Compound  Symmetry  System  Method  Remark  Result
UMnB4  Cmmm  -  ML-r2SCAN  -  elastic modulus c11 504 GPa
orthorhombic Dy2TeS2  Immm  -  ML-r²SCAN+rVV10  -  elastic modulus c66 24.4 GPa
orthorhombic CaSi3Ni2SO12  Cmcm  vacancy on the Si sublattice, in the growth that favours it most  ML-r²SCAN with HSE06 band edges  further charges may be stable  E_form at the VBM (q = 0) 5.58 eV
monoclinic CaMg11Pt  C2/m  -  ML-r2SCAN  -  plasmonic FOM (−Re ε/Im ε) at 633 nm 1.33
monoclinic AlPSe3  C2/m  -  ML-r²SCAN+rVV10  -  vibrational free energy at 298 K -18 meV per atom
orthorhombic Sr2Si  Pnma  B on the Si site  ML-r²SCAN with HSE06 band edges  further charges may be stable  donor level (0/+) below E_c 0.52 eV
triclinic C18H12Ta2O14  P-1  -  ML-r²SCAN + spin-orbit coupling  -  linear spin-splitting coefficient of the conduction band 0.0000 eV Å
triclinic Y36NbW5O72  P-1  -  ML-r2SCAN  -  Debye velocity 3.98 km s⁻¹